Estimates from a network trained on simulations for known or invented materials (not simulated directly).

compound	space group	system	theory	remark	result
ScMn2AuC	Cmcm	-	ML-DFT (r2SCAN)	-	shear elastic modulus 60 GPa
amorphous Sb43As7Se50	-	-	ML-r²SCAN+D3	a learned potential made the glass	energy of formation (E_form) -0.13 eV atom⁻¹
Rh5CdP	P4/mmm, no. 123	(001) facet	ML-RPBE	-	E_ads(H) from RPBE -0.40 eV
Ba2(SO5)(SO3)	Pm, no. 6	O diffusing interstitially, ion charge: 1, path: the easiest	ML-r²SCAN on a learned potential's paths	-	barrier height for migration 0.29 eV
InSb(111)A covered by NiSb2(110)	-	-	ML-r²SCAN+rVV10	this method failed a lab check	work of separation 1.10 J m-2
Na3CaFe2(PO4)3	C2/c	-	ML-r²SCAN+U, with HSE06's ε∞	-	static dielectric constant ε_0 10.4
ScMn3Pt12	P4/mmm, no. 123	-	ML-r²SCAN+rVV10	-	shear elastic modulus 95 GPa
NbVSe2O9	P21/c	-	ML-r²SCAN+rVV10	-	ΔH_f -1.82 eV atom⁻¹